Calculated results with some random noise added

monoclinic HfO2, nearest-neighbour pair of S substituting for O and W occupying one Hf site / approximate HSE06 (remark: S_O–W_Hf(+8) may not be converged; S_O–W_Hf(+6) may not be converged; the host may rearrange around S_O–W_Hf(+6); the host may rearrange around S_O–W_Hf(+8); a level of S_O–W_Hf may be missing) / ε(+8/+6) referenced to the valence band edge: 0.43 eV